# Values estimated by a neural network for real and hypothetical materials (not simulated directly)

When tetragonal Pd10Co2V3Nb9 [I4/mmm] is calculated with ML-r2SCAN, the bulk resistivity at room temperature is 44 μΩ cm. We ran ML-r2SCAN on monoclinic PuSrF5 [C2/c] and found that its hole effective mass is 44 m0. When the β-Al0.75In0.5Ga0.75O3–β-Al0.25In0.5Ga1.25O3 heterointerface on a (001) β-Al1.25In0.25Ga0.5O3 substrate is calculated with an ML model of a dielectric-dependent hybrid+SOC (remark: this method failed a lab check), the ΔEv (β-Al0.75In0.5Ga0.75O3 relative to β-Al0.25In0.5Ga1.25O3) is -0.1 eV. We ran ML-DD-RSH-CAM with spin-orbit coupling on trigonal Ga2Ca2S5 [P-3m1] and found that its estimated energy band gap is 2.3 eV.